(-1 1 1)-oriented LiScAl2Ge3S11 surface [No. 2] by ML-r2SCAN+rVV10 -> surface energy 0.46 J/m2
(3 1 1)-oriented Tl2PbZrS4 surface [No. 15] by ML-r2SCAN+rVV10 -> surface energy 0.44 J/m2
In0.5Al0.1875Ga0.3125As/In0.875Ga0.125As0.0625P0.9375, (001) orientation, at the in-plane lattice constant of In0.8125Al0.1875As by ML-HSE06 + SOC (remark: this method failed a lab check) -> hole barrier from the first layer into the second 0.23 eV
a-PrGaO3 gate dielectric on 4H-SiC by ML-r2SCAN with hybrid band edges (remark: a learned potential made the glass; this method failed a lab check; 4f levels left out) -> electron barrier -0.16 eV
monolayer WSSe (Se side down) in contact with NbSe2 by ML-r2SCAN+rVV10 with HSE06 band edges (remark: this method failed a lab check) -> electron barrier 1.97 eV
Imm2 Cu2GeTe3 (010)/Immm LiC (112) contact by ML-r2SCAN+rVV10 with HSE06 band edges (remark: this method failed a lab check) -> electron barrier 1.56 eV
amorphous Ni47B32Si21 oxide by ML-r2SCAN meta-GGA (remark: a learned potential made the glass) -> static dielectric constant 6.68
NiMn2(PO4)3 [C2] by ML-HSE06 hybrid DFT -> electronic permittivity 3.77
monolayer PbI2 in contact with Fe (110) by ML-r2SCAN+rVV10 -> unrelaxed work of separation 1.32 J/m²
ZrAl2Cu8NiPt5 [R-3m] by ML-r2SCAN meta-GGA -> plasma frequency 4.07 eV
amorphous SiO2/HfO2 interface modified by an oxide layer of 75 at.% Ga and 25 at.% La on a cation basis by ML-r2SCAN meta-GGA (remark: a learned potential made the glass; this method failed a lab check; the HfO2 is largely crystalline) -> threshold shift -0.154 V
LaSc(PO4)2 [P-3m1] by ML-r2SCAN meta-GGA -> electron effective mass 2.01 m_e
Fm-3m KI (100)/P-4m2 AlGaAs2 (001) [zincblende (100)] heterointerface by ML-r2SCAN+rVV10 with HSE06 band edges -> valence offset (film less substrate) -1.80 eV
bcc Nb, Ga at infinite dilution by ML-r2SCAN meta-GGA -> heat of solution from its element -0.79 eV
AlN [No. 186], Nb on the Al site by ML-HSE06 hybrid DFT (remark: further charges may be stable) -> transition level above valence band (0/-1) 5.06 eV
NiHfO4 [No. 13] by ML-r2SCAN meta-GGA -> static dielectric constant 24.9